A fitted model's guesses for possibly hypothetical materials (not first-principles results)

* face-centered cubic Ag, dilute Pt impurity: ML-DFT-r2SCAN heat of solution from its element -0.01 eV
* AcHfNbO6 (Pna2_1), neutral oxygen monovacancy (VO), O-rich limit: ML-DFT-HSE06 formation energy 6.33 eV
* SrTiTeO6 (P312): ML-DFT-r2SCAN (remark: without LO-TO splitting) highest zone-center phonon frequency 700 cm⁻¹
* SrSeO3 (Pnma), hydrogen interstitial (H_i), growth conditions giving the lowest defect formation energy: ML-r²SCAN with HSE06 band edges (remark: further charges may be stable) formation energy with Fermi level in mid gap 1.40 eV
* interface between NbS and Si(110), with interfacial La: ML-r²SCAN with HSE06 band edges (remark: this method failed a lab check) electron barrier 0.27 eV
* BaPtAs2 (Cmcm): ML-DFT-PBEsol resistivity at 300 K 35.9 μΩ cm
* ordered Mg0.4Cd0.6Te0.2S0.8 (I-4m2), hydrogen interstitial (H_i): an ML model of the study of a defect (r²SCAN+rVV10, against HSE06's band edges) (remark: further charges may be stable) defect's formation energy in mid-gap, under the growth that favours it 1.72 eV
* Rb2CoS2 (Ibam), neutral sulfur monovacancy (VS), S-rich limit: ML-r²SCAN+rVV10 formation energy 3.97 eV